Machine-learning estimates, not calculations

α-Ga(100) deposited on rhombohedral MoB₂(101̄4) / ML-estimated r²SCAN+rVV10 / work of separation per unit area 2.2 J/m^2